Surrogate-model predictions

Compound	Case	Theory	Result
4H-SiC	Pt_C-N_i pair	ML-estimated HSE06	charge-conserving binding energy for Pt_C(-1) + N_i(-1) → Pt_C–N_i(-2) 0.88 eV
silicon	Hf-on-Si substitution paired with an interstitial Na atom at nearest-neighbour distance	ML-HSE06	binding energy (positive if they attract) (Fermi level at the conduction band's bottom) 0.2 eV
bulk 2H-WS2	-1 state of the As interstitial	ML-HSE06	energy barrier for diffusion (excluding formation) 1.02 eV
α-Al2O3	complex of sodium in place of one aluminum atom and a V_Al vacancy	surrogate HSE06	energy lowering upon pairing, Na_Al(0) + v_Al(0) → Na_Al–v_Al(0) 2.16 eV